According to ML-DFT-r2SCAN, NaTaWSi4O14 (Pc) has a mean electron mass of 5.5 m_e. At the ML-r2SCAN+rVV10 level, BeSiHg$_{5}$Se$_{8}$ (P4$_{2}$/nmc) shows a mean electron mass of 0.088 m_e. According to ML-DFT-r2SCAN, Dy2Ho3Ta15O45 (Pmn21) has a mean electron mass of 1.26 m_e. At the ML-DFT-r2SCAN level, Li$_{4}$ZrOsO$_{6}$ (C2) shows a mean electron mass of 5.7 m_e. According to ML-DFT-r2SCAN, NbSb$_{2}$O$_{7}$ (Pca2$_{1}$) has a mean electron mass of 0.94 m_e. According to ML-DFT-r2SCAN, Li2Nb3O5Cl7 (C2/c) has a mean electron mass of 6.7 m_e. At the ML-r2SCAN+U level, Zn$_{3}$GaFe$_{3}$NiO$_{10}$ (R-3m) shows a mean electron mass of 3.3 m_e. At the ML-r2SCAN+rVV10 level, KNbI$_{6}$ (F-43m) shows a mean electron mass of 0.91 m_e. According to ML-r2SCAN+rVV10, NaHg$_{2}$InTe$_{4}$ (I-42m) has a mean electron mass of 0.074 m_e. At the ML-r2SCAN+rVV10 level, CrMg6H16 (P-1) shows a mean electron mass of 1.86 m_e. At the ML-r2SCAN+rVV10 level, C$_{8}$H$_{5}$NiPt$_{3}$Se$_{2}$ (P2$_{1}$) shows a mean electron mass of 2.55 m_e. According to ML-r2SCAN+rVV10, NaLiCa4Sb2O2 (Pmm2) has a mean electron mass of 0.32 m_e. According to ML-HSE06 with spin-orbit coupling where it matters, over all directions, Na2V2Ga2SO12 (Cmc21) has a mean electron mass of 6.6 m_e. According to ML-DFT-r2SCAN, K$_{7}$CaLu$_{2}$B$_{15}$O$_{30}$ (R32) has a mean electron mass of 0.63 m_e. According to ML-r2SCAN+rVV10, CdSnF$_{4}$ (P4/nmm) has a mean electron mass of 0.65 m_e. According to ML-r2SCAN+rVV10, C$_{14}$H$_{12}$Ag$_{2}$N$_{8}$S$_{2}$ (Aea2) has a mean electron mass of 4.3 m_e. At the ML-r2SCAN+rVV10 level, C9H11NO5S (P21) shows a mean electron mass of 6.1 m_e. According to ML-r2SCAN+rVV10, Cs$_{6}$BrCl$_{5}$ (C2/m) has a mean electron mass of 0.42 m_e. At the ML-r2SCAN+rVV10 level, Li$_{3}$CaCuTe$_{3}$ (R3m) shows a mean electron mass of 0.50 m_e. According to ML-r2SCAN+rVV10, ClH$_{4}$NaPO$_{3}$F·H$_{2}$O (Pc) has a mean electron mass of 0.55 m_e. At the ML-r2SCAN+rVV10 level, RbCrSnS$_{3}$ (P2$_{1}$/m) shows a mean electron mass of 1.98 m_e. According to ML-DFT-r2SCAN, Fe$_{2}$(AsO$_{4}$)(OH)$_{3}$ (C2/m) has a mean electron mass of 18.5 m_e. At the ML-DFT-r2SCAN level, Sn3Pb3W4O18 (R-3m) shows a mean electron mass of 0.88 m_e. At the ML-r2SCAN+rVV10 level, K$_{2}$Ti(BO$_{3}$)$_{2}$ (R-3m) shows a mean electron mass of 1.60 m_e. At the ML-r2SCAN+rVV10 level, Te$_{2}$SO$_{7}$ (Pmn2$_{1}$) shows a mean electron mass of 1.38 m_e. According to ML-DFT-r2SCAN, GaTi$_{4}$SbO$_{12}$ (P2/m) has a mean electron mass of 1.34 m_e. At the ML-HSE06 with spin-orbit coupling where it matters, over all directions level, Sn$_{3}$PuO$_{6}$ (C2/c) (carriers: electrons) shows a mean electron mass of 12.5 m_e. At the ML-DFT-r2SCAN level, NaCa2ScO4 (I4/mmm) shows a mean electron mass of 0.75 m_e. At the ML-r2SCAN+rVV10 level, KLi$_{2}$PTe$_{4}$ (I-42m) shows a mean electron mass of 0.36 m_e. At the ML-r2SCAN+rVV10 level, C$_{2}$H$_{6}$N$_{8}$O$_{3}$Co (P2$_{1}$/c) shows a mean electron mass of 17.6 m_e. According to ML-r2SCAN+rVV10, CsTlGeOBr2 (C2/m) has a mean electron mass of 0.62 m_e. According to ML-DFT-r2SCAN, Cr$_{2}$GaAg$_{2}$BiS$_{7}$ (C2/c) has a mean electron mass of 1.36 m_e.